La0.82Mg0.12Hf0.06O1.47 glass / ML-r2SCAN+rVV10 (remark: a learned potential made the glass) / Young's modulus 83 GPa
Tl2MgSiTe2S2 [C2, No. 5] / ML-r2SCAN+rVV10 / rigidity modulus 9.7 GPa
RbNH2SO3 [P2_1/c, No. 14] / ML-r2SCAN / m_h* 21.9 m₀
1L HfSe2 on a Sc (0001) electrode / ML-r2SCAN+rVV10 with HSE06 band edges (remark: this method failed a lab check) / φ_Bn 0.16 eV
LuThZn4Te8Au2 [P1, No. 1] / ML-r2SCAN+rVV10 / isotope-pure κ_ph at T = 300 K, averaged over directions (BTE, r2SCAN) 0.52 W/m-K
AlxGa1−xAs (x = 0.375)/AlAs1−xPx (x = 0.9375) heterojunction, coherently strained to (110)-oriented Ge / ML-HSE06 + spin-orbit coupling (remark: this method failed a lab check) / valence band offset of Al0.375Ga0.625As with respect to AlAs0.0625P0.9375 0.70 eV
La4MoP3Pt7 [P4, No. 75] / ML-r2SCAN / plasma frequency 2.28 eV
CsSiS2 [P1, No. 1] / ML-r2SCAN / rigidity modulus 5.6 GPa
Li7MgAs22P [P1, No. 1] / ML-r2SCAN / high-frequency dielectric constant ε_∞ (r2SCAN) 8.7
Hg2MgTe3 [Cmc21], (100) surface / an ML model of the study of adsorption in HSE06 (starting from r2SCAN's structures) / adsorption energy E_ads of O at the HSE06 level 1.80 eV
amorphous Zn81Zr19 oxide / ML-r2SCAN+rVV10 (remark: a learned potential made the glass) / ρ 5.52 g/cm3
VRh/AlGaSb2 (110) interface / ML-r2SCAN / interface energy E_int 0.16 J m⁻²